Properties predicted by machine learning for materials that may not exist:

Crystal	Theory	Remark	Unrelaxed work of separation [J/m²]
largely disordered La on ZrO<sub>2</sub>	ML-r2SCAN	a learned potential made the glass	4.24